Machine-learning estimates, not calculations

GaN, vacancy-mediated sodium diffusion on the gallium sublattice, q=-5; ML-estimated r²SCAN; migration barrier 2.24 eV
ZrSiO4 in I41/amd, Mg on Si's site next to Sn on Zr's site; ML-HSE (remark: shallow levels aren't counted); (4−/2−) defect level above the top of the valence band 5.72 eV
monoclinic ZnGaInO₄ in P2/m, #10, pair made of yttrium on the gallium site and silicon on the oxygen site, chemically ordered alloy; ML-HSE (remark: shallow levels aren't counted); (0/+) defect level above the top of the valence band 2.12 eV
monoclinic Ga₂O₃, pair made of interstitial copper and hafnium on the gallium site; ML-HSE; E_bind for (Hf_Ga-Cuᵢ)²⁺ formed from Hf_Ga⁺ + Cuᵢ⁺ (positive if bound) -0.28 eV